Estimated by a model fitted to DFT

P21/m ZrTe3(001) on Pm-3m MgAg(110) by ML-estimated r2SCAN+rVV10 -> work of separation 0.87 J/m2